Estimates from a network trained on simulations for real and hypothetical materials (not calculations):

We ran ML-HSE06+SOC on the In0.3125Ga0.6875As0.375Sb0.625/GaSb0.125As0.875 heterojunction grown on GaSb(001) (remark: this method failed a lab check) and found that its ΔEc (second layer relative to the first layer) is -0.3 eV.

When ZnO/In0.3125Al0.6875N on AlN(10−10) is calculated with ML-HSE06+SOC (remark: this method failed a lab check), the ΔEc (second layer relative to the first layer) is 0.1 eV.

We ran ML-HSE06+SOC on the Ge0.5Si0.5/Ge0.15625Si0.84375 heterojunction grown on Si(110) (remark: this method failed a lab check) and found that its ΔEc (second layer relative to the first layer) is -0.1 eV.

When the Al0.6875In0.3125N/GaN heterojunction grown on Mg0.0625Zn0.9375O(0001) is calculated with ML-HSE06+SOC (remark: this method failed a lab check), the ΔEc (second layer relative to the first layer) is 0.1 eV.

We ran ML-HSE06+SOC on the Hg0.4375Cd0.5625S0.6875Se0.3125/Ga0.875In0.125As heterojunction grown on GaAs(001) (remark: this method failed a lab check) and found that its ΔEc (second layer relative to the first layer) is 0.8 eV.

We ran ML-HSE06+SOC on the ZnSe/In0.5625Ga0.4375As0.0625P0.9375 heterojunction grown on In0.55Ga0.45As(001) (remark: this method failed a lab check) and found that its ΔEc (second layer relative to the first layer) is -0.1 eV.

When the In0.4375Al0.5Ga0.0625Sb/Ga0.125In0.875As heterojunction grown on GaSb(001) is calculated with ML-HSE06+SOC (remark: this method failed a lab check), the ΔEc (second layer relative to the first layer) is -1.3 eV.

When the Al0.375In0.625P/In0.6875Ga0.3125As0.0625P0.9375 heterojunction grown on Hg0.375Cd0.625S(001) is calculated with ML-HSE06+SOC (remark: this method failed a lab check), the ΔEc (second layer relative to the first layer) is -0.5 eV.

When the In0.8125Ga0.1875As0.5P0.5/In0.125Ga0.875As0.4375Sb0.5625 heterojunction grown on In0.625Al0.375As(001) is calculated with ML-HSE06+SOC (remark: this method failed a lab check), the ΔEc (second layer relative to the first layer) is 0.3 eV.

When In0.5Ga0.5P/In0.4375Al0.5625As on GaAs(001) is calculated with ML-HSE06+SOC (remark: this method failed a lab check), the ΔEc (second layer relative to the first layer) is 0.0 eV.

When the Al0.3125In0.6875P/GaP0.9375As0.0625 heterojunction grown on GaSb(110) is calculated with ML-HSE06+SOC (remark: this method failed a lab check), the ΔEc (second layer relative to the first layer) is -0.4 eV.

We ran ML-HSE06+SOC on the AlSb0.375As0.625/In0.25Al0.75As0.75Sb0.25 heterojunction grown on In0.625Al0.375As(001) (remark: this method failed a lab check) and found that its ΔEc (second layer relative to the first layer) is 0.1 eV.

We ran ML-HSE06+SOC on In0.375Ga0.625As0.4375Sb0.5625/GaP0.0625Sb0.9375 on InSb(001) (remark: this method failed a lab check) and found that its ΔEc (second layer relative to the first layer) is 0.3 eV.

When the Cd0.4375Zn0.5625Se/Ge heterojunction grown on ZnS0.25Te0.75(001) is calculated with ML-HSE06+SOC (remark: this method failed a lab check), the ΔEc (second layer relative to the first layer) is -0.1 eV.

We ran ML-HSE06+SOC on InP/Hg0.5625Cd0.4375S on InP(001) (remark: this method failed a lab check) and found that its ΔEc (second layer relative to the first layer) is -0.7 eV.

When the GaP0.3125As0.6875/Hg0.0625Zn0.9375S0.5625Te0.4375 heterojunction grown on GaAs(001) is calculated with ML-HSE06+SOC (remark: this method failed a lab check), the ΔEc (second layer relative to the first layer) is 0.1 eV.